PdHfS3 (space group P-1); ML-r²SCAN; electron polaron mass: 0.65 m_e
CaY4Al5 (space group P4/mmm, tetragonal); ML-r²SCAN; width of hyperbolic range: 0.000 eV